A fitted model's guesses for possibly hypothetical materials (not first-principles results):

Calculations on amorphous C41Zr25K22Ta12 oxide with ML-r2SCAN+rVV10 (remark: a learned potential made the glass) yield a dens. of 4.16 g/cm^3.

Calculations on Rb2BaPa2O7 in P-1 (at 300 K) with ML-r2SCAN yield a kL (no isotope scattering) of 1.74 W/m-K.

With ML-r2SCAN+rVV10, we obtain for orthorhombic SrAuScTe3 in Pnma an estimated Eg of 0.55 eV.

Calculations on a-B0.8Ge0.2O1.37N0.15/ML WSe2 with ML-r2SCAN with hybrid band edges (remark: a learned potential made the glass; this method failed a lab check) yield a conduction-band offset ΔEc (B0.8Ge0.2O1.37N0.15 relative to WSe2) of 1.81 eV.

Calculations on a neutral O monovacancy in cubic Li2MgNi3O8 in P4332 (μ_O at the O-rich limit) with ML-r2SCAN yield an E_form of 1.87 eV.

Calculations on the (111) cubic dysprosium(III) oxide surface in Ia-3 with ML-r2SCAN (remark: 4f levels left out) yield an ionization potential (IP) of 5.66 eV.

With an ML model of the study of a defect (r2SCAN, against HSE06's band edges), we obtain for Ti on Ta's site in Cu3TaSe2S2 in F-43m (remark: further charges may be stable) a formation energy of the defect with the Fermi level at mid-gap, under growth conditions that favour it of -0.22 eV.

Calculations on the (110) surface of Ta5Nb3Fe2Si5 in P42/mnm with ML-r2SCAN+rVV10 yield an electron work function of 4.38 eV.